Estimates for ideal, clean interfaces

formula	functional	remark	work of separation [J/m²]
Sm₂O₂S(011̄1) [P3̄m1] covered by TbMg(100) [Pm3̄m]	ML-estimated r2SCAN+rVV10	this method failed a lab check: work of separation	1.95
Ag₂SiS₃(001) [P2₁/c] covered by VN(100) [Fm3̄m]	ML-estimated r2SCAN+rVV10	this method failed a lab check: work of separation	0.62
Ta₂Ni(110) [I4/mcm] covered by Y₅Ge₃(0001) [P6₃/mcm]	ML-estimated r2SCAN+rVV10	-	3.64
SrMoO₄(101) [I4₁/a] covered by ScTaO₄(010) [P2/c]	ML-estimated r2SCAN+rVV10	-	0.86